# Neural-network predictions for materials that may not exist

| Formula | Space group | Theory | Long-wavelength refractive-index anisotropy |
|---|---|---|---|
| RhCaCsF₆ | P2₁/m, #11 | ML-r2SCAN shifted to the HSE06 gap | 0.029 |
| PuTl₂O₂Cl₄ | C2/m, #12 | ML-r2SCAN+rVV10 shifted to the HSE06 gap | 0.082 |
| ZnNa₂GeTe₄ | I4̄, #82 | ML-r2SCAN shifted to the HSE06 gap | 0.080 |
| NaTl₂I₃ | R3̄, #148 | ML-r2SCAN+rVV10 shifted to the HSE06 gap | 0.041 |
| CuCoH₃₀I₁₁N₁₀ | P1̄, #2 | ML-r2SCAN+U+rVV10 shifted to the HSE06 gap | 0.134 |
| Ca4Be9Zn4Se5S12 | Pmn21 | ML-r2SCAN+rVV10 shifted to the HSE06 gap | 0.031 |
| Np2P2WO12 | Pmmn | ML-r2SCAN+U shifted to the HSE06 gap | 0.071 |
| Y₂Se₂O₁₃Te₂ | P1̄, #2 | ML-r2SCAN shifted to the HSE06 gap | 0.093 |
| Zn₂LiBS₄ | I4̄2m, #121 | ML-r2SCAN shifted to the HSE06 gap | 0.0192 |
| Al₂Na₂SiS₆ | Cc, #9 | ML-r2SCAN+rVV10 shifted to the HSE06 gap | 0.034 |
| ZrSc₂Ag₂S₆ | C2/m, #12 | ML-r2SCAN shifted to the HSE06 gap | 0.144 |
| CrYBr₆ | C2, #5 | ML-r2SCAN+U+rVV10 shifted to the HSE06 gap | 0.049 |
| Hg3SiSe2F6 | C2/m | ML-r2SCAN+rVV10 shifted to the HSE06 gap | 0.239 |
| RhCo₃TlF₁₂ | P4̄2m, #111 | ML-r2SCAN+U shifted to the HSE06 gap | 0.043 |
| C₁₅H₁₇BrN₂O₄ | P2₁, #4 | ML-r2SCAN+rVV10 shifted to the HSE06 gap | 0.187 |
| LuTiH32C42N2 | P-1 | ML-r2SCAN+rVV10 shifted to the HSE06 gap | 0.249 |
| CaNiS₂O₈ | C2/m, #12 | ML-r2SCAN+U shifted to the HSE06 gap | 0.0263 |
| SrHgAs₂O₇ | C2, #5 | ML-r2SCAN shifted to the HSE06 gap | 0.054 |
| CsSr₂F₈ | Immm, #71 | ML-r2SCAN shifted to the HSE06 gap | 0.59 |
| RbTaP₂O₈ | C2/m, #12 | ML-r2SCAN shifted to the HSE06 gap | 0.0270 |
| MoW₂S₄Se₂ | P6̄m2, #187 | ML-r2SCAN+rVV10 shifted to the HSE06 gap | 0.76 |
| C₄H₄CdCl₂P₆ | P3m1, #156 | ML-r2SCAN+rVV10 shifted to the HSE06 gap | 0.155 |
| Mg2MnTi3(AsO4)6 | R3 | ML-r2SCAN+U shifted to the HSE06 gap | 0.038 |
| Ga₆CrAlSr₃Se₁₅ | C222₁, #20 | ML-r2SCAN+rVV10 shifted to the HSE06 gap | 0.109 |
| C₃₀H₁₈CuN₂O₈Re₂S₁₀ | P1̄, #2 | ML-r2SCAN+rVV10 shifted to the HSE06 gap | 0.47 |
| AlBe₂O₂N | R3m, #160 | ML-r2SCAN shifted to the HSE06 gap | 0.0246 |
| Na6CuF8 | I4/mmm | ML-r2SCAN shifted to the HSE06 gap | 0.0107 |
| RuSc₂K₂S₆ | C2/m, #12 | ML-r2SCAN+rVV10 shifted to the HSE06 gap | 0.59 |
| UCeS₅ | P4₂/m, #84 | ML-r2SCAN shifted to the HSE06 gap | 0.210 |
| UNaKBr₆ | P3̄1c, #163 | ML-r2SCAN+U shifted to the HSE06 gap | 0.0081 |
| La₂GeNbN₅ | Cmc2₁, #36 | ML-r2SCAN shifted to the HSE06 gap | 0.174 |
| SrSeS₂ | C2/c, #15 | ML-r2SCAN+rVV10 shifted to the HSE06 gap | 0.63 |